{"formula": "As1 Ga8 Mg16 N32 P7", "sg": "#8", "case": "(010) facet", "xc": "ML-r2SCAN meta-GGA", "ionization potential (IP) [eV]": 4.43}
{"formula": "Al2SnO5", "sg": "Cmcm", "case": "(100) surface", "xc": "ML-r2SCAN meta-GGA", "E_surf [J/m2]": 1.14}
{"formula": "Co(0001) on ZnF2(110) (rutile structure)", "xc": "ML-r2SCAN+rVV10", "remark": "this method failed a lab check", "interface separation energy [J/m2]": 0.79}
{"formula": "O12 Sb2 Se3", "sg": "#14", "case": "nitrogen replacing oxygen, growth conditions most conducive to defect formation", "xc": "ML-r2SCAN with HSE06 band edges", "remark": "further charges may be stable", "E_form (EF at midgap) [eV]": 3.79}
{"formula": "NbN(100) [Fm-3m] contact to Si₃N₄(10-10) [P6₃/m]", "xc": "ML-r2SCAN+rVV10 with HSE06 band edges", "remark": "this method failed a lab check", "n-type Schottky barrier height [eV]": 3.48}
{"formula": "K1 Mn1 O9 P3", "sg": "#188", "xc": "ML-r2SCAN+U", "mh* [m_e]": 12.2}
{"formula": "Pt2 Y1 Zn3", "sg": "#191", "xc": "ML-r2SCAN meta-GGA", "room-temperature resistivity [uOhm cm]": 17.9}
{"formula": "Y2Si2O7", "sg": "P21/c", "case": "interstitial H", "xc": "an ML model of the study of a defect (r2SCAN, against HSE06's band edges)", "remark": "further charges may be stable", "E_f(defect) at EF = (EV + EC)/2 for the most favorable chemical potentials [eV]": 1.31}